Estimated by a model fitted to DFT

Formula, Functional, Remark, Result
Hf(0001)/RuO2(110) (rutile type) interface, estimated r²SCAN+rVV10, "this method has passed no lab check, and failed one on pairs that react", reversible work per unit area to separate the interface into two free surfaces 5.72 J/m²
rutile RuO2(110)/L12 Ni3Si(110) junction, estimated r²SCAN+rVV10, -, work per unit area to separate the interface into two free surfaces 2.71 J/m²
bcc Mo(110)/hexagonal Nb2GaC(0001) junction, estimated r²SCAN+rVV10, -, work per unit area to separate the interface into two free surfaces 5.27 J/m²
monoclinic Al2O3(100)/cubic CoCr2O4(110) junction, estimated r²SCAN+rVV10, -, work per unit area to separate the interface into two free surfaces 0.87 J/m²
cubic HfRu(110)/tetragonal V5Si3(110) junction, estimated r²SCAN+rVV10, -, work per unit area to separate the interface into two free surfaces 4.42 J/m²
Cmcm YGe(001) on P63/m Si3N4(10-10), estimated r²SCAN+rVV10, this method failed a lab check: work of separation, work per unit area to separate the interface into two free surfaces 2.28 J/m²
D022 NbGa3(112)/tetragonal ZnGa2Te4(100) junction, estimated r²SCAN+rVV10, this method failed a lab check: work of separation, work per unit area to separate the interface into two free surfaces 0.79 J/m²
Sb(0001) on PtSi(111) (MnP structure), estimated r²SCAN+rVV10, "this method has passed no lab check, and failed one on pairs that react", reversible work per unit area to separate the interface into two free surfaces 1.05 J/m²
cubic CsHgF3(110)/orthorhombic Sb2Se3(100) junction, estimated r²SCAN+rVV10, -, work per unit area to separate the interface into two free surfaces 0.42 J/m²
wolframite InNbO4(110)/orthorhombic TlI(001) junction, estimated r²SCAN+rVV10, -, work per unit area to separate the interface into two free surfaces 0.55 J/m²
hexagonal YGa2(0001)/MAX-phase Zr2InN(0001) junction, estimated r²SCAN+rVV10, -, work per unit area to separate the interface into two free surfaces 3.26 J/m²
bcc Cr(110)/ferroelectric orthorhombic HfO2(100) junction, estimated r²SCAN+rVV10, this method failed a lab check: work of separation, work per unit area to separate the interface into two free surfaces 2.08 J/m²
tetragonal TiAl(101)/cubic LaRh2(110) junction, estimated r²SCAN+rVV10, -, work per unit area to separate the interface into two free surfaces 3.62 J/m²
L12 NbRh3(110)/hexagonal LaZn5(0001) junction, estimated r²SCAN+rVV10, -, work per unit area to separate the interface into two free surfaces 3.92 J/m²
tetragonal FePt(100)/fcc Al(110) junction, estimated r²SCAN+rVV10, -, work per unit area to separate the interface into two free surfaces 4.54 J/m²
monoclinic TiO(20-1)/tetragonal PbClF(001) junction, estimated r²SCAN+rVV10, this method failed a lab check: work of separation, work per unit area to separate the interface into two free surfaces 0.74 J/m²
cubic GaAs(111)A/trigonal SrMg2As2(0001) junction, estimated r²SCAN+rVV10, -, work per unit area to separate the interface into two free surfaces 0.95 J/m²
hexagonal K3Bi(0001)/cubic Rb2TeCl6(111) junction, estimated r²SCAN+rVV10, -, work per unit area to separate the interface into two free surfaces 0.34 J/m²
hexagonal Nb2GaC(0001)/α-Ga(111) junction, estimated r²SCAN+rVV10, -, work per unit area to separate the interface into two free surfaces 3.69 J/m²
orthorhombic TiSi(110)/orthorhombic Ag2BaSnSe4(001) junction, estimated r²SCAN+rVV10, this method failed a lab check: work of separation, work per unit area to separate the interface into two free surfaces 1.17 J/m²
bcc Cs(110)/tetragonal CuAu(001) junction, estimated r²SCAN+rVV10, -, work per unit area to separate the interface into two free surfaces 1.04 J/m²
tetragonal Pd4S(100)/rhombohedral Ni3C(11-23) junction, estimated r²SCAN+rVV10, -, work per unit area to separate the interface into two free surfaces 3.73 J/m²
P4/mmm TiAl(001) on Im-3m Li(110), estimated r²SCAN+rVV10, -, work per unit area to separate the interface into two free surfaces 2.3 J/m²
tetragonal ZrS(001)/body-centered tetragonal In(110) junction, estimated r²SCAN+rVV10, -, work per unit area to separate the interface into two free surfaces 0.82 J/m²